Within ML-HSE06, a (121)-oriented surface of zinc strontium hafnium oxide (ZnSr2HfO5) in Immm, No. 71 (from the bulk band edges) is found to have an electron affinity χ of 1.12 eV. The (101) surface of SbCS4 in Ibca (from the bulk band edges) was studied in ML-HSE06, where its electron affinity χ equals 4.30 eV. Within ML-r²SCAN, the beta-SiB3(110) surface (from the bulk band edges) is found to have an electron affinity χ of 3.46 eV. The (201) surface of Sc4SeO5 in C2/m (from the bulk band edges) was studied in ML-HSE06, where its electron affinity χ equals 3.26 eV. Within ML-HSE06, the ordered Hg0.5Zn0.5S(10-14) surface in R3m, No. 160 (from the bulk band edges) is found to have an electron affinity χ of 4.84 eV. Within ML-HSE06, the ordered Hg0.4Zn0.6Se0.2S0.8(100) surface in I-4m2, No. 119 (from the bulk band edges) is found to have an electron affinity χ of 4.73 eV. The (001) surface of LiAlSeS in Pmm2 (from the bulk band edges) was studied in ML-r2SCAN+rVV10, where its electron affinity χ equals 2.57 eV. The (001) surface of PtTi4(PO4)6 in P-1 (from the bulk band edges) was studied in ML-HSE06, where its electron affinity χ equals 5.05 eV. the AgPO2F2(110) surface in C2/c, No. 15 (from the bulk band edges) was studied in ML-HSE06, where its electron affinity χ equals 3.66 eV. A (100)-oriented surface of nickel chloride (NiCl2) in P42/mnm, No. 136 (from the bulk band edges) was studied in ML-r2SCAN+U, where its electron affinity χ equals 4.58 eV. Within ML-HSE06, a (100)-oriented surface of calcium gallium oxide (CaGa2O4) in P21/m, No. 11 (from the bulk band edges) is found to have an electron affinity χ of 0.95 eV. A (10-10)-oriented surface of lithium copper niobium sulfide (LiCu2NbS4) in P31, No. 144 (from the bulk band edges) was studied in ML-r²SCAN, where its electron affinity χ equals 3.52 eV. the C16H14N2O4Sn(111) surface in C2/c, No. 15 (from the bulk band edges) was studied in ML-HSE06, where its electron affinity χ equals 2.87 eV. Within ML-HSE06, a (100)-oriented surface of magnesium hafnium nitride (MgHfN2) in I41/amd, No. 141 (from the bulk band edges) is found to have an electron affinity χ of 2.86 eV. Within ML-HSE06, a (010)-oriented surface of mercury indium fluoride (HgInF3) in P-1, No. 2 (from the bulk band edges) is found to have an electron affinity χ of 4.53 eV. the CaKSi4O10(001) surface in P4/ncc, No. 130 (from the bulk band edges) was studied in ML-HSE06, where its electron affinity χ equals 2.04 eV. A (111)-oriented surface of rubidium copper selenide (RbCu5Se3) in Pmma, No. 51 (from the bulk band edges) was studied in ML-HSE06, where its electron affinity χ equals 3.37 eV. Within ML-r²SCAN, the Li6Si3TcO11(101) surface in I41/acd, No. 142 (from the bulk band edges) is found to have an electron affinity χ of 2.77 eV. Within ML-r2SCAN+U, the (2-1-16) surface of MnGeF6 in R-3 (from the bulk band edges) is found to have an electron affinity χ of 4.33 eV. A (110)-oriented surface of thulium zinc telluride (Tm2ZnTe4) in Pnma, No. 62 (from the bulk band edges) was studied in ML-HSE06 (remark: 4f levels left out), where its electron affinity χ equals 4.12 eV. the ordered Mg0.25Zn0.5Cd0.125Hg0.125Se(100) surface in P21/c, No. 14 (from the bulk band edges) was studied in ML-HSE06, where its electron affinity χ equals 4.19 eV. Within ML-HSE06, the Y2Te2S(211) surface in I213, No. 199 (from the bulk band edges) is found to have an electron affinity χ of 4.11 eV. the Ba3Ge2B6O16(102) surface in P-1, No. 2 (from the bulk band edges) was studied in ML-r²SCAN, where its electron affinity χ equals 1.28 eV. Within ML-r²SCAN, a (110)-oriented surface of AgTiO(AsO4) in C2/c, No. 15 (from the bulk band edges) is found to have an electron affinity χ of 5.03 eV.